Estimated by a model fitted to DFT

- Sc2O3 (Ia-3), +4 state of Sn interstitial, bixbyite: estimated HSE06 energy barrier for diffusion (excluding formation) 2.19 eV
- TiO2 (I41/amd), Ca_Ti–V_Ti pair in the -6 charge state, anatase: ML-estimated HSE06 migration energy 2.14 eV
- bixbyite In2O3, N_O bound to a nearest-neighbour O vacancy in the -1 charge state: surrogate r2SCAN migration barrier 2.36 eV
- HfO2, Ti on interstitial sites in charge state +3, polar orthorhombic: ML-predicted HSE06 kinetic barrier to long-range diffusion 2.88 eV
- zinc-blende CdTe, P atom at an interstitial site in charge state +1: ML-predicted HSE06 migration enthalpy 0.69 eV
- Al2O3 (C2/m), interstitial N atom, q = +3, θ-phase: ML-predicted r2SCAN long-range migration barrier 1.22 eV
- CaF2, 0 state of vacancy-assisted Hf on Ca sites (with V_Ca), fluorite-type: estimated HSE06 migration barrier 2.97 eV
- SnO (P4/nmm), migration of interstitial zirconium, tetragonal, charge +4: surrogate HSE06 kinetic barrier to long-range diffusion 1.38 eV
- GaSb, Ga-site Zr with an adjacent Ga vacancy in the -2 charge state, zinc-blende: estimated r2SCAN diffusion barrier 1.91 eV
- C (Fd-3m), Hf(i)^+2, diamond-cubic: ML-r2SCAN long-range migration barrier 3.37 eV
- TiN (Fm-3m), Zn_N–V_N pair, rock-salt: ML-predicted r2SCAN activation energy for migration 3.5 eV
- fcc Pt, substitutional Ge on the Pt sublattice diffusing with a Pt vacancy: ML-r2SCAN hopping barrier for long-range diffusion 0.98 eV
- ZnO (P63mc), Fe(i) carrying total charge +1, wurtzite: ML-predicted HSE06 kinetic barrier to long-range diffusion 0.48 eV
- zircon, ZrSiO4, Lu on interstitial sites carrying total charge +1: ML-estimated r2SCAN hopping barrier for long-range diffusion 0.35 eV
- hexagonal SiC (P63mc), diffusion of Si-site vanadium via Si vacancies, 4H, singly positive: ML-DFT-HSE06 migration barrier 5.93 eV
- ZnTe (F-43m), Pd in interstitial configuration carrying total charge 0, zinc-blende: estimated HSE06 energy barrier for diffusion (excluding formation) 0.4 eV
- Ru (P63/mmc), F substituting Ru and migrating via a Ru vacancy, hcp: ML-predicted r2SCAN hopping barrier for long-range diffusion 1.59 eV
- WS2 (P63/mmc), interstitial Be with charge +2, bulk 2H: surrogate r2SCAN migration enthalpy 0.73 eV
- InGaAs2 (P-4m2), interstitial Mn diffusion, ordered zinc-blende, charge +1: ML-r2SCAN migration barrier 0.4 eV
- Y3Al5O12 (Ia-3d), La migration by the interstitial mechanism, garnet, charge +3: ML-estimated HSE06 migration energy 1.75 eV
- rock-salt TaC, Ag_Ta–V_Ta pair: estimated r2SCAN migration barrier 4.42 eV
- zinc-blende ZnSe, Nb_Zn bound to a nearest-neighbour Zn vacancy in charge state -1: ML-predicted HSE06 migration enthalpy 1.72 eV
- monoclinic ZrO2, mobile interstitial Zn carrying total charge +2: ML-predicted r2SCAN migration barrier 2.15 eV
- WSe2 (tungsten diselenide) (No. 194), vanadium hopping between interstitial positions, bulk 2H, +1 charge state: ML-predicted r2SCAN migration barrier 1.29 eV
- BAs, Ge_B + V_B complex carrying total charge +2, zinc-blende: estimated r2SCAN migration barrier 4.11 eV
- ZrN (Fm-3m), vacancy-assisted Sn on N sites (with V_N), rock-salt: ML-predicted r2SCAN migration barrier 4.38 eV
- HfSiO4 (I41/amd), As migration by the vacancy mechanism, zircon-type, on O's site, paired with a vacancy of O, charge +1: estimated r2SCAN migration barrier 2.74 eV
- GaAs (F-43m), Ta migration by the interstitial mechanism, zinc-blende, charge +2: estimated r2SCAN migration energy 1.9 eV
- GaP (F-43m), N on interstitial sites carrying total charge -1, zinc-blende: ML-HSE06 rate-limiting migration barrier 1.61 eV
- AlAs, interstitial W atoms, q = +2, zinc-blende: surrogate r2SCAN migration enthalpy 1.24 eV
- ZnS, Si_Zn–V_Zn complex in charge state 0, zinc-blende: surrogate r2SCAN hopping barrier for long-range diffusion 2.14 eV
- Si, interstitial Cr atom, q = +1, diamond-cubic: ML-predicted HSE06 migration barrier 0.75 eV